Machine-learning estimates, not calculations

ordered Hf₀.₅Zr₀.₅O₂ [Pc], nearest-neighbor Al_Hf–Ta_Zr pair, ordered mixed crystal
functional: ML-predicted HSE06
binding energy (positive if they attract) (Al_Hf(-1) + Ta_Zr(-4) → Al_Hf–Ta_Zr(-5)): -0.22 eV

fluorite cerium dioxide, nearest-neighbor Hf_Ce–N_O pair
functional: surrogate HSE06
binding energy (positive if they attract) (Hf_Ce(0) + N_O(+3) → Hf_Ce–N_O(+3)): 0.82 eV

ferroelectric orthorhombic hafnia, nearest-neighbor C_O–W_Hf pair
functional: ML-predicted HSE06
binding energy (positive if they attract) (between neutral defects): 3.14 eV

diamond-cubic germanium, nearest-neighbor B_Ge–Cl_Ge pair
functional: estimated HSE06
binding energy (positive if they attract) (between neutral defects): 0.96 eV